These calculated values have been blurred a little, so none is exact.

For a HoRh(110) (Pm-3m) contact on TlI(010) (Cmcm) (remark: this method failed a lab check: a barrier's change between two metals on one substrate; 4f levels left out), we find the approximate r2SCAN+rVV10 with HSE06 band edges n-SBH to be about 0.56 eV.
For Fm-3m ThSe(100) on C2/m Y2Si2O7(110) (remark: this method failed a lab check: work of separation), we find the approximate r2SCAN+rVV10 work of separation to be 0.71 J/m2.
Q: What is the approximate dielectric-dependent hybrid + SOC valence band offset ΔE_v (positive if lower in the second layer) for the β-In0.25Ga1.75O3/β-AlGaO3 heterojunction, (−201) orientation, at the in-plane lattice constant of β-Ga2O3 (remark: this method failed a lab check: barrier for holes)? A: about 0.40 eV.
Next is the BN(0001) (P6_3/mmc)/Ag2GeS3(010) (Cmc2_1) heterojunction, where approximate r2SCAN+rVV10 with HSE06 band edges puts the conduction band offset ΔE_c (positive if lower in the substrate) at 3.5 eV.
The approximate r2SCAN data give the free energy change per solute atom on segregation from the bulk to grain boundaries for Ga dissolved in Co (hcp) at 750 K as -0.04 eV.
In the case of Li hopping between interstitial positions in YOF (R-3m, rhombohedral, charge state +1) (remark: The lowest form's or the saddle's largest moves, in the smaller cell and then in HSE06, add up to over 0.8 Å, so HSE06's value is less sure), the E_m (3D, upper bound) from approximate r2SCAN is 1.28 eV.
Within the approximate r2SCAN approximation, the migration energy (E_m) for three-dimensional transport for Br hopping between interstitial positions in BeO (P6_3mc, wurtzite, charge state -1) takes the value 2.5 eV.
Estimated migration energy (E_m) for three-dimensional transport for the Pt–vacancy pair moving on the Ni sublattice in NiSi2 (Fm-3m, fluorite-type) (remark: In r2SCAN the search met a form with two or more host atoms on other elements' sites, 3.0 eV under the path's top; The r2SCAN search in 96 sites also met a path whose top is at only about 2.9 eV) (approximate r2SCAN): about 4.28 eV.
System: the Si–vacancy pair moving on the Ag sublattice in Ag (Fm-3m, fcc); functional: approximate r2SCAN; migration energy (E_m) for three-dimensional transport: 0.4 eV.
For Zn on In's site next to Zn on In's site in bixbyite In2O3 (Ia-3), the approximate HSE06 metastable acceptor level (0/−1) below E_c is about 0.61 eV.
Result for Pd migration by the vacancy mechanism in Rh (Fm-3m, fcc, on Rh's site, paired with a vacancy of Rh), approximate r2SCAN level, energy required to form a vacancy: about 2.0 eV.
If approximate r2SCAN is used for Co hopping between interstitial positions in Ga2O3 (C2/m, β-phase, charge state +3) (remark: r2SCAN's barrier changed by -0.31 eV from the smaller supercell to the larger, so it may not be converged in the cell's size; At the highest saddle the closed shell isn't the lowest electronic state; If the spin changes on the way, to 4 unpaired electrons, the barrier in r2SCAN in the smaller cell could be as low as 1.05 eV; In r2SCAN, in the smaller cell, this record's own spin lies at only 0.96 eV at the highest saddle of the path with 4 unpaired electrons; If the spin changes on the way, to 2 unpaired electrons, the barrier in r2SCAN could be as low as 0.83 eV; If the spin changes on the way, to 2 unpaired electrons, the barrier in HSE06 could be as low as 0.78 eV; In r2SCAN, in the smaller cell, this record's own spin lies at only 0.80 eV at the highest saddle of the path with 2 unpaired electrons), the resulting barrier to migration in the [0 1 0] direction is about 1.87 eV.
We consider Ca on La's site next to N on O's site in rhombohedral LaAlO3 (R-3c), for which the approximate r2SCAN lowest energy found at a separation of 4.56 Å relative to the nearest-neighbor pair (charge state -2) is -0.13 eV.
The approximate r2SCAN number for the lowest energy found at a separation of 4.33 Å relative to the nearest-neighbor pair (charge state 0) of the N-F pair (N_O–F_O) in bixbyite In2O3 is about 0.32 eV.
The approximate r2SCAN functional places the acceptor level (0/−1) above E_v for the H-C pair (H_i–C_i) in diamond cubic Si at 1.2 eV.
Here the metastable double donor level (+2/+1) above E_v for the C-B pair (C_N–B_Ga) in wurtzite GaN (P6_3mc) is given by approximate r2SCAN as about 0.0 eV.
